# Surrogate-model predictions for possibly hypothetical materials (not calculations)

[ML-HSE06 with spin-orbit coupling where it matters, averaged at 300 K, over all directions] MgIn2SiN4 (space group I-42m): mean hole mass in HSE06 = 1.20 mₑ
[ML-r2SCAN meta-GGA] Zn2Au6Ca (space group P6/mmm, no. 191): shear modulus = 20.9 GPa
[ML-r2SCAN+rVV10] C23H27Nb3O3Pt (space group P1, no. 1): formation energy = -0.20 eV/atom
[ML-r2SCAN with HSE06's shift] tantalum-silicon-antimony glass (26 at.% Ta, 34 at.% Si and 40 at.% Sb) (remark: a learned potential made the glass; this method failed a lab check): estimated Tauc gap = 1.42 eV
[ML-r2SCAN meta-GGA] NbTiSbO6 (space group P2_1/c, no. 14) (remark: without LO-TO splitting): highest zone-center phonon = 882 cm-1
[an ML model of the study of a defect (r2SCAN, against HSE06's band edges)] BiYO3 (space group R3c, no. 161), interstitial selenium (remark: further charges may be stable): defect's formation energy in mid-gap, under the growth that favours it = 3.44 eV
[an ML model of the study of a defect (r2SCAN, against HSE06's band edges)] ScY3O6 (space group Ia-3, no. 206), substitutional magnesium impurity at the scandium site (remark: further charges may be stable): defect's formation energy in mid-gap, under the growth that favours it = 0.36 eV
[an ML model of the study of adsorption in HSE06+D4 (starting from r2SCAN's structures)] Mo2S3(10-1) (space group P2_1/m, no. 11): adsorption energy of S by HSE06+D4 = 0.15 eV
[ML-r2SCAN+rVV10] film of AgMg(110) on NbC(110) (rock salt type) (remark: this method failed a lab check): work of separation = 2.74 J/m²
[ML-r2SCAN meta-GGA] C8H5NO (space group P2_1/c, no. 14): mean lattice thermal conductivity with one isotope of each element at 300 K by the Boltzmann equation in r2SCAN = 2.00 W/(m K)
[ML-r2SCAN+rVV10] Ta-Si-Hf-O glass (cation ratio Ta:Si:Hf = 39:36:25) (remark: a learned potential made the glass): Young's modulus = 83 GPa
[ML-r2SCAN meta-GGA] GaIn2(BO3)3 (space group C2/c), neutral O vacancy, O-rich: formation energy = 5.55 eV